Estimates, from a fitted model

# ML-estimated bandgap [electron-volts]; ML-estimated bulk modulus K [GPa]; ML-estimated high-frequency dielectric constant; ML-estimated formation enthalpy [eV atom⁻¹]
AgGeLa3S7 = 2.61, 64, 6.1, -1.74
Cd0.88Cu0.12S = 1.95, 63, 5.7, -0.70
Cd0.02Ga0.98O0.02As0.98 = 1.30, 74, 11, -0.40
H2NO5Tb = 4.56, 58, 3.0, -1.57
triclinic Rb1.95K0.05Cr2O7 [P-1] = 2.36, 19.8, 3.1, -1.94
CdCu2Sn0.97Ge0.03Te4 = 0.74, 47.7, 12, -0.27
O6RhSeYb = 2.59, 147, 4.6, -1.75
K3Sm0.7As2Nd0.3S8 = 2.26, 19.0, 4.3, -1.07
Bi0.46Sb1.54Se2.55S0.45 = 0.98, 34.5, 17, -0.26
Ag2Se4SnSr = 1.23, 36.7, 7.5, -0.78
Sr0.1Ca0.9O = 6.54, 111, 3.4, -3.27
KO7Se2Ta = 4.52, 29.4, 3.5, -1.83
Ca2MgP2 = 2.07, 53, 6.7, -1.21
Ge2KP3 = 1.47, 33.6, 8, -0.30
HfS1.7Te0.3 = 1.10, 37.6, 8.0, -1.65
Rh0.536Ni0.134S2 = 0.95, 100, 12, -0.47